Estimates for ideal, clean interfaces

compound  functional  remark  work of separation [J/m2]
Nb2B3(010) [Cmcm] on top of TaSi2(10-10) [P6422]  ML-predicted r²SCAN+rVV10  -  3.97
CeO2(111) [Fm-3m] on top of As2Te3(100) [C2/m]  ML-predicted r²SCAN+rVV10  -  0.25
K(110) [Im-3m] on top of Be2C(111) [Fm-3m]  ML-predicted r²SCAN+rVV10  this method failed a lab check: work of separation  0.28
V5Si3(110) [I4/mcm] on top of Ni2B(101) [I4/mcm]  ML-predicted r²SCAN+rVV10  -  5.14
TiAl(110) [P4/mmm] on top of KBr(100) [Fm-3m]  ML-predicted r²SCAN+rVV10  this method failed a lab check: work of separation  0.3
Ag(110) [Fm-3m] on top of CuInSe2(103) [I-42d]  ML-predicted r²SCAN+rVV10  this method failed a lab check: work of separation  1.2
Zr5Ge3(10-10) [P63/mcm] on top of GaAs(110) [F-43m]  ML-predicted r²SCAN+rVV10  this method failed a lab check: work of separation  2.43
NbP(103) [I41md] on top of YSi2(103) [I41/amd]  ML-predicted r²SCAN+rVV10  -  1.97